Estimated by a model fitted to DFT

Q: What does ML-r2SCAN+rVV10 give for P4/nmm InBi(001) on Cmc21 Bi2SiO5(100) (remark: this method failed a lab check: work of separation)?
A: The work of separation per unit area is 0.31 J/m^2.

Q: What does ML-r2SCAN+rVV10 give for TiRu(100) deposited on 1T'-MoTe2(001)?
A: The work of separation per unit area is 2.12 J/m^2.

Task: estimate the ML-r2SCAN+rVV10 result for titanium hydride (101) deposited on osmium(0001).
Answer: work of separation per unit area 3.89 J/m^2

Q: What does ML-r2SCAN+rVV10 give for Pd(111) on LiYF4(112) (scheelite structure) (remark: this method failed a lab check: a work of adhesion's change between two substrates)?
A: The interface separation energy is 0.57 J/m^2.

Task: estimate the ML-r2SCAN+rVV10 result for platinum(100) deposited on tin diselenide (0001) (remark: this method failed a lab check: work of separation).
Answer: work of separation per unit area 2.04 J/m^2

Task: estimate the ML-r2SCAN+rVV10 result for Imm2 SrSi6N8(010) on I-42m Ag2BaGeS4(110).
Answer: work of separation per unit area 1.14 J/m^2

Q: What does ML-r2SCAN+rVV10 give for titanium monoxide (001) deposited on CaZn2P2(10-11) (remark: this method failed a lab check: work of separation)?
A: The work of separation per unit area is 1.43 J/m^2.

Q: What does ML-r2SCAN+rVV10 give for TiIr3(110) deposited on TbMg(100)?
A: The work of separation per unit area is 4.44 J/m^2.

Q: What does ML-r2SCAN+rVV10 give for tantalum(110) deposited on CdZnTe2(100) [zincblende (110)] (remark: this method failed a lab check: work of separation)?
A: The work of separation per unit area is 1.93 J/m^2.

Task: estimate the ML-r2SCAN+rVV10 result for tungsten ditelluride (001) deposited on ditungsten carbide (101).
Answer: work of separation per unit area 1.83 J/m^2

Task: estimate the ML-r2SCAN+rVV10 result for gold(111) deposited on strontium titanate (100) (remark: this method failed a lab check: work of separation).
Answer: work of separation per unit area 0.88 J/m^2

Q: What does ML-r2SCAN+rVV10 give for titanium aluminide (110) deposited on tungsten disilicide (001)?
A: The work of separation per unit area is 3.5 J/m^2.